However they are worded, all statements below give machine-learned estimates of the named method's results, not calculations or measurements. Some random noise has been added.

Next is a vacancy with one Te and three Se on neighbouring lattice sites in germanium, where estimated HSE06 puts the full dissociation energy (cost of separating the cluster into a vacancy and individual dopants, all neutral) at about 8.51 eV.
For reference, the estimated HSE06 neutral-pair binding energy for an interstitial Li atom and the Cu_i defect in adjacent positions in the germanium lattice is about 0.29 eV.
The value we adopt for the estimated HSE06 total vacancy-dopant binding energy of a vacancy decorated with three Te and one P on adjacent substitutional sites in germanium (remark: all defects neutral) is about 8.6 eV.
Turning to interstitial W trapped by a complex of one vacancy and four Al on adjoining lattice sites in Si, the estimated HSE06 interstitial binding energy (relative to the existing neutral cluster and a distant neutral interstitial, positive if bound) amounts to 2.5 eV.
Estimated HSE06 total neutral-cluster binding energy for a vacancy with one S and two C on neighbouring lattice sites in Ge: 3.2 eV.
Next is the complex formed when Ta at an interstitial site joins a dopant-vacancy complex of composition As3V in Ge (Fd-3m), where estimated HSE06 puts the capture energy (drop in energy on adding one neutral interstitial to the neutral cluster) at 2.33 eV.
